Rough figures, taken from calculations and perturbed at random

Crystal  Space group  System  Functional  Remark  (2−/4−) CTL above the VBM [eV]
alpha-Al2O3  #167  Hf incorporated on the Al sublattice neighboring Si incorporated on the Al sublattice  approximate HSE06  Hf_Al–Si_Al(-4) can rearrange into a lower defect; some electrons of Hf_Al–Si_Al(-4) may be the host's own  8.22